Approximate values from a learned model for real and hypothetical materials:

We ran ML-HSE06 on a (010)-oriented surface of bismuth pyrotitanate (Bi2Ti2O7) (space group Cc) (from the bulk band edges) and found that its VBM depth below vacuum is 7.25 eV.

When VPt2/aluminum antimonide (001) is calculated with ML-r2SCAN with HSE06 band edges (remark: this method failed a lab check), the Schottky barrier Φn is 1.08 eV.